At the ML-r2SCAN+rVV10 level, Tl2MgSiTe4(101) surface (I-42m) (from the bulk band edges) shows an ionization potential of 4.65 eV. According to ML-HSE, C5H6O4S3(11-1) surface (C2/c) (from the bulk band edges) has an ionization potential of 6.22 eV. At the ML-r2SCAN+U level, Fe5(AsO4)4(01-1) surface (P-1) (from the bulk band edges) shows an ionization potential of 6.19 eV. According to ML-r²SCAN, Cu2Ga2O5(100) surface (Pna21) (from the bulk band edges) has an ionization potential of 6.00 eV.